Approximate values: calculated results with some random noise added.

System: carbon diffusing interstitially in zincblende InP (q = +2); functional: approximate DFT (r2SCAN); 3D migration barrier: 1.17 eV.
Q: What is the approximate hybrid DFT (HSE06) trap depth E<sub>c</sub> − E<sub>t</sub> (-/0) for a hafnium–zirconium defect pair (HfY–ZrY) in cubic Y<sub>2</sub>O<sub>3</sub> (Ia-3)? A: 0.43 eV.
In this work, the E<sub>bind</sub> for neutral defects (positive if bound) for an aluminum–antimony defect pair (AlGe–SbGe) in argutite (GeO<sub>2</sub>) at the approximate hybrid DFT (HSE06) level is about 3.8 eV.
Turning to a Σ3(111) grain boundary in W with H in hole 1, the approximate HSE06 (Ansatz, on a learned potential's structure, mesh ang: 32) GB segregation energy E<sub>seg</sub> per defect amounts to -1.26 eV.
If approximate DFT (r2SCAN) is used for a tin–tin defect pair (SnSi–SnSi) in diamond cubic Si, the resulting lowest energy found relative to the nearest-neighbour configuration for defects 4.52 Å apart in charge state 0 is about -0.10 eV.
Evaluating the segregation energy from bulk GaAs for Al- or Ga-site Cd at the AlAs-on-GaAs(001) interface (0.78×10¹⁴ atoms/cm²) with approximate DFT (r2SCAN) gives about 0.1 eV.
In the case of the interface of BaTi<sub>0.25</sub>Zr<sub>0.75</sub>O<sub>3</sub> with Pb<sub>0.5</sub>Sr<sub>0.5</sub>SnO<sub>3</sub> (substrate: BaZr<sub>0.75</sub>Ti<sub>0.25</sub>O<sub>3</sub>(001)), the valence-band edge of BaZr<sub>0.75</sub>Ti<sub>0.25</sub>O<sub>3</sub> above that of Sr<sub>0.5</sub>Pb<sub>0.5</sub>SnO<sub>3</sub> from approximate dielectric-dependent hybrid+SOC is -0.59 eV.
Q: What is the approximate r²SCAN+rVV10 with HSE06 band edges conduction-band edge of WSe<sub>2</sub> above that of BP for WSe<sub>2</sub>(0001) (P6<sub>3</sub>/mmc) on top of BP(111)B (F-43m)? A: 0.49 eV.
With approximate r²SCAN with hybrid band edges, the conduction band discontinuity (Si<sub>0.5</sub>Zr<sub>0.5</sub>O<sub>1.71</sub>N<sub>0.19</sub> relative to 4H-SiC) for the a-Si<sub>0.5</sub>Zr<sub>0.5</sub>O<sub>1.71</sub>N<sub>0.19</sub>/4H-SiC interface (remark: a learned potential made the glass; this method failed a lab check: barrier for electrons) is about 1.32 eV.
The interface separation energy that approximate r²SCAN+rVV10 assigns to Cu(001) on top of Y<sub>2</sub>O<sub>3</sub>(110) (bixbyite structure) (remark: this method failed a lab check: a work of adhesion's change between two substrates) is about 1.4 J/m².
Using approximate DFT (r2SCAN), we find that the vacancy–solute binding energy (positive values indicate attraction) for vacancy-assisted diffusion of substitutional niobium on copper sites in fcc Cu is 0.07 eV.
The approximate DFT (r2SCAN) functional places the migration barrier ΔE<sub>m</sub> in all three dimensions (upper limit) for cobalt diffusing interstitially in monoclinic HfO<sub>2</sub> (q = 0, unpaired electrons: 1) at 2.99 eV.
